Surrogate-model predictions

ML-HSE06 predicts that Sr at a site normally held by Si directly beside Ti substituting for Si in sinoite (Si2N2O) has a complex binding energy with E_F at the valence band's top of 0.63 eV. ML-r2SCAN gives interstitially diffusing Sn [0] in YF3 (orthorhombic) a kinetic barrier to long-range diffusion of 0.75 eV. ML-predicted r2SCAN gives the interstitial Mo atom [0] in hafnon, HfSiO4 a diffusion barrier of 1.03 eV. ML-predicted HSE06 predicts that the As_S-Fe_i pair in bulk 2H-MoS2 has a binding energy for As_S(-1) + Fe_i(+2) → As_S–Fe_i(+1) of 1.18 eV. ML-HSE06 gives a Mg atom occupying a Zn site next to Si replacing an O atom in InGaZnO4 in P2/m (an ordered alloy) an association energy for Mg_Zn(0) + Si_O(+1) → Mg_Zn–Si_O(+1) of 0.04 eV. ML-estimated HSE06 gives a complex of B at a Si site and a S_Si substitution in silicon (remark: shallow levels aren't counted) a +1/0 thermodynamic level (from VBM) of 0.84 eV. surrogate HSE06 predicts that the Ga_C substitutional defect adjacent to the B_C substitutional defect in C in Fd-3m (remark: shallow levels aren't counted) has a +1/0 ionization level above the VBM of 0.13 eV. estimated HSE06 gives the Ni_Zn-Si_Zn pair in wurtzite ZnO a complex binding energy, Ni_Zn(0) + Si_Zn(+2) → Ni_Zn–Si_Zn(+2) of -0.08 eV. ML-predicted HSE06 predicts that Na at a La site beside Hf on the La site in A-La2O3 has a pair binding energy (Hf_La(+1) + Na_La(0) → Hf_La–Na_La(+1)) of 0.56 eV. estimated HSE06 predicts that diffusing Mn interstitials in the +2 charge state in AlN in P63mc (wurtzite) has an activation energy for migration of 1.89 eV. estimated HSE06 predicts that the nearest-neighbour pair of one Mg atom in place of a host Ge atom and one B atom in place of a host Si atom in zinc-blende SiGe (an ordered alloy) has a binding energy (positive if they attract) (B_Si(-1) + Mg_Ge(-2) → B_Si–Mg_Ge(-3)) of -0.77 eV. ML-predicted HSE06 predicts that a Be atom occupying a Hf site paired with an Y_Hf substitution in monoclinic HfO2 (remark: shallow levels aren't counted) has a (+1/0) level measured from the valence band maximum of 0.62 eV.